ML-r2SCAN predicts that monoclinic IrCuGa4 (space group C2/m) has a formation energy of -0.2 eV/atom. ML-r2SCAN predicts that Ta3Ga3SnC (space group P-62m) has a formation energy of -0.2 eV/atom. ML-r2SCAN+rVV10 with HSE06 band edges gives a cubic NdMg2 (100) contact to indium monoselenide (0001) (P63/mmc) (remark: this method failed a lab check; 4f levels left out) an n-type barrier height of 0.6 eV. ML-r2SCAN predicts that monoclinic CsPaP4O13 (space group Pc) has an estimated bandgap of 3.3 eV. ML-RPBE predicts that the (103) surface of TaPd6Au (space group P4/mmm) has an adsorption energy of atomic oxygen at the GGA-RPBE level of -0.4 eV. ML-r2SCAN predicts that orthorhombic Ti5Zr3 (space group Cmmm) has a formation energy of 0.1 eV/atom. ML-r2SCAN gives orthorhombic Hf3MoZn2 (space group Cmmm) a bulk modulus B0 of 134 GPa. ML-r2SCAN+rVV10 with HSE06 band edges predicts that rhombohedral Ba3As2O8 (0001) on top of tetragonal tin dioxide (110), fit 2 has a valence-band offset (Ba3As2O8 minus SnO2) of 2.3 eV.